README: all listed values are machine-learned estimates of what the stated method would give and should not be cited as calculations or measurements. Some random noise has been added.

Turning to a single Ti interstitial placed at the TaNi2 (relaxed from COD 1522278)-on-Ge(111) interface (remark: an idealized interface), the ML-r2SCAN dopant segregation energy amounts to about -3.06 eV.
In this work, the dopant segregation energy (positive if the dopant prefers the semiconductor interior to every interface site) for a single H interstitial at the plane of contact between NiSi2 (fluorite type) and Ge(110) (remark: an idealized interface) at the ML-r2SCAN level is about -1.31 eV.
The entry for the F interstitial at the interface that Si(110) forms with V (remark: an idealized interface) records the ML-r2SCAN segregation energy as -1.5 eV.
If ML-r2SCAN is used for As on the Si sublattice at the interface of GdSi2 on Si(001) (remark: an idealized interface), the resulting segregation energy is about -1.4 eV.
Q: What is the ML-r2SCAN solute segregation energy (energy with the dopant at its preferred interface site less that with it in the semiconductor) for Te on the Si sublattice at the interface between RhSi and SiGe(001) (remark: an idealized interface)? A: -2.0 eV.
With the ML-r2SCAN functional, the solute segregation energy (energy with the dopant at its preferred interface site less that with it in the semiconductor) for the Bi/Si(001) heterointerface hosting the Sb-on-Si substitution (remark: an idealized interface) works out to -1.07 eV.
The entry for ZrGe2 on Ge(110) with S at a site normally held by Ge at the interface (remark: an idealized interface) records the ML-r2SCAN dopant segregation energy as -2.8 eV.
What does ML-r2SCAN give for the interfacial dopant segregation energy of one S atom in an interstitial position at the interface of Si(001) with an overlayer of amorphous Ta0.7La0.3O2.2 (remark: an idealized interface; a learned potential made the glass)? about -1.83 eV.
ML-r2SCAN | the Te_Si substitutional defect at the boundary between Si(111) and a film of Zr (remark: an idealized interface) | segregation energy | -1.79 eV
With exchange and correlation described by ML-r2SCAN, the interface segregation energy for Sb (arsenic type) on SiGe(110) with the Cl interstitial at the interface (remark: an idealized interface) is -3.5 eV.
In the ML-r2SCAN description of an interstitial Au atom at an interface site in the Co/Ge(110) stack (remark: an idealized interface), the interfacial dopant segregation energy is about -2.5 eV.
ML-r2SCAN puts the best-site segregation energy for Se on a host lattice site in the interfacial region of amorphous SiO2/Si(001) (remark: an idealized interface; a learned potential made the glass) at -1.29 eV.
ML-r2SCAN segregation energy (dopant energy at the best interface site minus that inside the semiconductor) for an interface between TaS2 and Si(001) containing interstitial Ni (remark: an idealized interface): -0.8 eV.
With the ML-r2SCAN functional, the interface segregation energy (lowest-energy interface site minus semiconductor bulk site) for substitutional C on the Si site at the interface of LaSe on Si(111) (remark: an idealized interface) works out to -0.6 eV.
